{"compound": "junction between Ga₀.₈₁₂₅In₀.₁₈₇₅Sb and AlSb₀.₆₂₅As₀.₃₇₅, pseudomorphic on GaSb(110)", "method": "ML-HSE06 + spin-orbit coupling", "remark": "this method failed a lab check", "electron barrier from the first layer into the second layer [eV]": 0.3}
{"compound": "MgS0.9375Se0.0625/ZnS0.4375Te0.5625 on GaAs(001)", "method": "ML-HSE06 + spin-orbit coupling", "remark": "this method failed a lab check", "electron barrier from the first layer into the second layer [eV]": -0.2}
{"compound": "Zn0.25Mg0.75S0.5625Se0.4375/ZnSe0.8125Te0.1875 on GaAs(110)", "method": "ML-HSE06 + spin-orbit coupling", "remark": "this method failed a lab check", "electron barrier from the first layer into the second layer [eV]": -0.3}
{"compound": "junction between Al₀.₄₃₇₅In₀.₅₆₂₅P and AlSb₀.₇₅P₀.₂₅, pseudomorphic on InP(110)", "method": "ML-HSE06 + spin-orbit coupling", "remark": "this method failed a lab check", "electron barrier from the first layer into the second layer [eV]": 0.1}
{"compound": "junction between Al₀.₃₇₅Ga₀.₆₂₅As₀.₅₆₂₅Sb₀.₄₃₇₅ and Al₀.₆₂₅Ga₀.₃₇₅P₀.₂₅Sb₀.₇₅, pseudomorphic on InAs₀.₂₅P₀.₇₅(001)", "method": "ML-HSE06 + spin-orbit coupling", "remark": "this method failed a lab check", "electron barrier from the first layer into the second layer [eV]": 0.2}
{"compound": "junction between Ga₀.₅₆₂₅In₀.₄₃₇₅As and InAs, pseudomorphic on GaSb(110)", "method": "ML-HSE06 + spin-orbit coupling", "remark": "this method failed a lab check", "electron barrier from the first layer into the second layer [eV]": 0.1}
{"compound": "junction between Ge and Ge₀.₁₂₅Si₀.₈₇₅, pseudomorphic on InP(001)", "method": "ML-HSE06 + spin-orbit coupling", "remark": "this method failed a lab check", "electron barrier from the first layer into the second layer [eV]": -0.4}
{"compound": "InAs/In0.125Ga0.875Sb on AlAs0.0625Sb0.9375(001)", "method": "ML-HSE06 + spin-orbit coupling", "remark": "this method failed a lab check", "electron barrier from the first layer into the second layer [eV]": 0.8}
{"compound": "junction between Al₀.₈₁₂₅In₀.₁₈₇₅As and GaAs, pseudomorphic on InP(001)", "method": "ML-HSE06 + spin-orbit coupling", "remark": "this method failed a lab check", "electron barrier from the first layer into the second layer [eV]": -0.5}
{"compound": "junction between HgS and CdSe₀.₁₈₇₅S₀.₈₁₂₅, pseudomorphic on CdTe(110)", "method": "ML-HSE06 + spin-orbit coupling", "remark": "this method failed a lab check", "electron barrier from the first layer into the second layer [eV]": 0.9}
{"compound": "Si0.25Ge0.65625Sn0.09375/In0.0625Al0.9375As0.75P0.25 on In0.3125Ga0.6875As(001)", "method": "ML-HSE06 + spin-orbit coupling", "remark": "this method failed a lab check", "electron barrier from the first layer into the second layer [eV]": 0.0}
{"compound": "AlAs0.1875P0.8125/In0.0625Al0.875Ga0.0625P on Ge(001)", "method": "ML-HSE06 + spin-orbit coupling", "remark": "this method failed a lab check", "electron barrier from the first layer into the second layer [eV]": 0.0}
{"compound": "junction between In₀.₅Al₀.₀₆₂₅Ga₀.₄₃₇₅As and CdS, pseudomorphic on In₀.₈₇₅Al₀.₁₂₅As(001)", "method": "ML-HSE06 + spin-orbit coupling", "remark": "this method failed a lab check", "electron barrier from the first layer into the second layer [eV]": 0.2}
{"compound": "junction between Ge₀.₈₁₂₅Si₀.₁₈₇₅ and Ge₀.₂₁₈₇₅Si₀.₇₈₁₂₅, pseudomorphic on Si₀.₇₅Ge₀.₂₅(110)", "method": "ML-HSE06 + spin-orbit coupling", "remark": "this method failed a lab check", "electron barrier from the first layer into the second layer [eV]": -0.2}
{"compound": "junction between GaAs and Al₀.₃₁₂₅Ga₀.₆₈₇₅As₀.₈₇₅Sb₀.₁₂₅, pseudomorphic on InP(001)", "method": "ML-HSE06 + spin-orbit coupling", "remark": "this method failed a lab check", "electron barrier from the first layer into the second layer [eV]": 0.3}
{"compound": "In0.3125Al0.6875Sb/Zn0.1875Mg0.8125Se on InP(001)", "method": "ML-HSE06 + spin-orbit coupling", "remark": "this method failed a lab check", "electron barrier from the first layer into the second layer [eV]": -0.1}